PtIn2 on c-BN(001) / ML-r2SCAN with HSE06 band edges (remark: this method failed a lab check) / n-type barrier height 3.27 eV
Fr$_{2}$K$_{10}$PuI$_{4}$Cl$_{12}$ (P1) / ML-r2SCAN+rVV10 / electron band mass 32 mₑ
SrYAgTe$_{3}$ (Pnma) / ML-r2SCAN+rVV10 / hole mass 0.53 mₑ
Cu$_{4}$GeP$_{8}$ (101) (I4$_{1}$/a) / ML-r2SCAN+rVV10 / specific surface energy 1.00 J/m2
NiPt2Cd (P4/mmm) / ML-r2SCAN / ΔH$_{f}$ -0.24 eV atom⁻¹
NaCd2AlO4 (Cm), (010) surface / ML-r2SCAN / ionisation energy 5.29 eV
Ta$_{3}$Ni$_{20}$B$_{6}$ (Fm$\bar{3}$m) / ML-r2SCAN / K$_{0}$ 263 GPa
a-SiO$_{2}$ covered by crystalline AuPt / ML-r2SCAN (remark: a learned potential made the glass) / unrelaxed W$_{sep}$ 0.25 J/m2
1L α-In$_{2}$Se$_{3}$ (octahedral In down)/Au(111) / ML-r2SCAN+rVV10 / unrelaxed work of adhesion 0.72 J/m2
BaAc$_{4}$P$_{4}$Te (I4/m) / ML-HSE06 / predicted bandgap energy 0.80 eV
LaTi3Mo2Ir (P-4m2), (110) surface / ML-r2SCAN / E$_{ads}$ of CO (r2SCAN) -3.13 eV
BiTiSe$_{4}$ (Cc) / ML-r2SCAN+rVV10 / ΔH$_{f}$ -0.75 eV atom⁻¹